At the ML-r2SCAN+rVV10 with HSE06 band edges level, P3121 IrGe4(10-10) on Fd-3m MgSc2S4(110) (remark: this method failed a lab check) shows an electron barrier of 0.4 eV.

According to ML-r2SCAN+rVV10 with HSE06 band edges, the Ag3Sn(001) (Pmmn)/TlI(010) (Cmcm) contact (remark: this method failed a lab check) has an electron barrier of 0.8 eV.

At the ML-r2SCAN+rVV10 with HSE06 band edges level, the ScAl3(100) (Pm-3m)/ScAlN2(010) (Pmc21) [wurtzite (10-10)] contact (remark: this method failed a lab check) shows an electron barrier of 1.6 eV.

According to ML-r2SCAN+rVV10 with HSE06 band edges, the TiN(100) (Fm-3m)/Ba2ZnAs2(010) (Ibam) contact, coincidence cell 2 (remark: this method failed a lab check) has an electron barrier of 0.2 eV.

At the ML-r2SCAN+rVV10 with HSE06 band edges level, the Ir3Ge7(100) (Im-3m)/ZnS(100) (F-43m) contact, coincidence cell 2 (remark: this method failed a lab check) shows an electron barrier of 1.7 eV.

At the ML-r2SCAN+rVV10 with HSE06 band edges level, the C(0001) (P63/mmc)/InGaN2(110) (Pmc21) [wurtzite (10-10)] contact (remark: this method failed a lab check) shows an electron barrier of 0.5 eV.

According to ML-r2SCAN+rVV10 with HSE06 band edges, Cmcm TiSi2(001) on Cmcm BaCu4S3(011), fit 2 (remark: this method failed a lab check) has an electron barrier of 0.2 eV.

According to ML-r2SCAN+rVV10 with HSE06 band edges, the TiN(100) (Fm-3m)/P(010) (Cmce) contact (remark: this method failed a lab check) has an electron barrier of 0.1 eV.

At the ML-r2SCAN+rVV10 with HSE06 band edges level, the Ta2Si(112) (I4/mcm)/Cu3NbSe4(110) (P-43m) contact (remark: this method failed a lab check) shows an electron barrier of 0.8 eV.

According to ML-r2SCAN+rVV10 with HSE06 band edges, the SrSn(010) (Cmcm)/LaInO3(100) (Pnma) contact (remark: this method failed a lab check) has an electron barrier of 0.7 eV.

According to ML-r2SCAN+rVV10 with HSE06 band edges, the Al(100) (Fm-3m)/Ba2PdF6(100) (Cmce) contact (remark: this method failed a lab check) has an electron barrier of 1.0 eV.

At the ML-r2SCAN+rVV10 with HSE06 band edges level, the La2BiO2(101) (I4/mmm)/SrF2(111) (Fm-3m) contact (remark: this method failed a lab check) shows an electron barrier of 1.9 eV.